Estimates, from a fitted model

# ML-estimated highest Γ-point phonon frequency [cm⁻¹]; ML-estimated thermal conductivity [W/(cm K)]
KNaPdC2 [P-3m1] | 1800, 0.0340
VCsBr₄O | 820, 0.0053
Hf₀.₉Zr₀.₁SiO₄ [I4₁/amd] | 1000, 0.109
Ga1.76Sc0.24O3 | 770, 0.055
HNa3(TiO3)2 [C2/m] | 1500, 0.0195
rubidium rhodium carbide (RbRhC₂) | 1900, 0.066
rubidium thallium oxide (RbTlO₂) | 430, 0.0234
LiNbGe3O9 | 1000, 0.0235
K₀.₁Rb₁.₉TeCl₆ | 300, 0.0057
Mo₃LiBa₃CsF₂₀ | 680, 0.0113
Ta5MnHO14 | 1200, 0.0228
ZnC₂Sb₂ [Pn3̄m] | 960, 0.067
thulium manganese molybdenum oxide (Tm₂Mn₂Mo₃O₁₃) | 880, 0.0229
Eu2Cu2ZrS5 | 310, 0.0138
calcium nickel chromium sulfide (Ca₂NiCrS₆) | 420, 0.0136
Pr3V3Bi2O15 | 870, 0.0192